La4GeSSe2 (P2/m); ML-r²SCAN+rVV10; absorption cross section per particle volume (C_abs/V) for a small sphere immersed in water, 700 to 1350 nm: 15.6 μm²/μm³
Ca4Zr7Si8Ir2 (P3m1); ML-r²SCAN; absorption cross section per particle volume (C_abs/V) for a small sphere immersed in water, 700 to 1350 nm: 5.53 μm²/μm³
Al2Zn3InCu2PRh3 (I4mm); ML-r²SCAN; absorption cross section per particle volume (C_abs/V) for a small sphere immersed in water, 700 to 1350 nm: 5.30 μm²/μm³
Pb3AlHf5 (P6_3/mcm); ML-r²SCAN; absorption cross section per particle volume (C_abs/V) for a small sphere immersed in water, 700 to 1350 nm: 5.05 μm²/μm³